Predictions of a model fitted to DFT

ML-r²SCAN+rVV10 with HSE06 band edges run on rock-salt MgO (100) covered by tetragonal AuI (001) finished: valence band lineup (AuI measured from MgO) = 1.25 eV
ML-r²SCAN+rVV10 with HSE06 band edges run on P-4m2 AlInP2(100) [zincblende (110)] on P42/mnm MnO2(110) finished: valence band lineup (AlInP2 measured from MnO2) = 0.81 eV
ML-r²SCAN+rVV10 with HSE06 band edges run on R-3m Ba3P2O8(0001) on R-3m Ca2PI(0001) finished: valence band lineup (Ba3P2O8 measured from Ca2PI) = 0.23 eV
ML-r²SCAN+rVV10 with HSE06 band edges run on cubic InP (111)A covered by orthorhombic AlTaO4 (010), coincidence cell 2 finished: valence band lineup (AlTaO4 measured from InP) = -3.04 eV
ML-r²SCAN+rVV10 with HSE06 band edges run on I-42m Cu2CdGeTe4(103) on P63/mmc MoSe2(0001) finished: valence band lineup (Cu2CdGeTe4 measured from MoSe2) = 0.59 eV
ML-r²SCAN+rVV10 with HSE06 band edges run on cubic Xe (111) covered by trigonal SnSe2 (0001), coincidence cell 2 finished: valence band lineup (SnSe2 measured from Xe) = 1.62 eV
ML-r²SCAN+rVV10 with HSE06 band edges run on zinc-blende AlSb (100) covered by tetragonal InPS4 (100), coincidence cell 2 finished: valence band lineup (InPS4 measured from AlSb) = -1.41 eV
ML-r²SCAN+rVV10 with HSE06 band edges run on P-3m1 La2O3(01-11) on R-3m KYS2(10-11) finished: valence band lineup (La2O3 measured from KYS2) = -0.94 eV
ML-r²SCAN+rVV10 with HSE06 band edges run on rock-salt MgO (100) covered by tetragonal Ba2SnO4 (001) finished: valence band lineup (Ba2SnO4 measured from MgO) = -0.05 eV
ML-r²SCAN+rVV10 with HSE06 band edges run on cubic SrO (100) covered by trigonal La2O2Se (01-11) finished: valence band lineup (La2O2Se measured from SrO) = 0.98 eV
ML-r²SCAN+rVV10 with HSE06 band edges run on P2/c InNbO4(110) on I-42d AgBS2(101), fit 2 finished: valence band lineup (InNbO4 measured from AgBS2) = -2.58 eV
ML-r²SCAN+rVV10 with HSE06 band edges run on orthorhombic SrZnO2 (101) covered by monoclinic Cu2SiSe3 (010) finished: valence band lineup (Cu2SiSe3 measured from SrZnO2) = 1.37 eV